The following values are all machine-learning estimates of the named functional's results, rather than calculations or measurements. Some random noise has been added.

For the interfacial dopant segregation energy of Be at a site normally held by Si at the boundary between Si(110) and a film of Er3Si5 (remark: an idealized interface), surrogate r²SCAN yields -1.5 eV.
The surrogate r²SCAN data give the relaxed film-substrate work of separation for Pt(111) deposited over 3.0 atoms/nm² of Ti on Nb2O5(111) (remark: not checked against measurements) as about 1.90 J/m2.
If surrogate HSE is used for the Na<sub>Ge</sub>–Cu<sub>i</sub> pair in diamond-cubic Ge (Fd-3m, no. 227), the resulting binding energy for neutral defects (positive if bound) is 2.23 eV.
The surrogate r²SCAN number for the interfacial segregation energy of Si on the Ge sublattice at the boundary between Ge(111) and a film of ZrGe2 (remark: an idealized interface) is 0.22 eV.
Checked the surrogate r2SCAN+rVV10 relaxed separation energy per unit area for PtCoO2(11-20) coated with W(110), with 0.62 ML of O at the boundary (remark: this method has passed no lab check, and failed one on pairs that react) and got about 1.26 J/m2.
Property: pair binding energy (neutral charge states, negative if unbound); system: the 1NN complex of the vanadium-on-W substitution with an added Mn atom on top of the layer in WSe2 monolayer; surrogate HSE value: 2.9 eV.
The surrogate r²SCAN value of the solute segregation energy (energy with the dopant at its preferred interface site less that with it in the semiconductor) for the Er5Si3 (Mn5Si3 type)/Si(111) interface with substitutional S on the Si site (remark: an idealized interface) is about -4.76 eV.
With exchange and correlation described by surrogate r2SCAN+rVV10, the relaxed separation work (lower of the values for leaving the impurity on the film or on the substrate) for Ni2B(101) coated with TiN(001), with 6.3 atoms of N per square nanometre at the boundary (remark: this method has passed no lab check, and failed one on pairs that react) is about 1.1 J/m2.
Result for the Pd interstitial located at the SiGe(110)/ScRh boundary (remark: an idealized interface), surrogate r²SCAN level, bulk-to-interface segregation energy: -1.0 eV.
In surrogate r2SCAN+rVV10, the relaxed work of separation (cost per unit area of detaching the film, with the impurity on the more favourable face) associated with Zn(0001) on LaScO3(100) with an amount of P equivalent to 0.59 ML trapped beneath the film (remark: this method failed a lab check: a work of adhesion's change between two substrates) is 1.0 J/m2.
